Predictions of a model fitted to DFT (not calculations).

ML-DFT (r2SCAN) predicts that Os and Lu on each other's sites in LuOs2O6 in P21/c (charge: 0) has an E_f (close antisite pair) of 3.05 eV.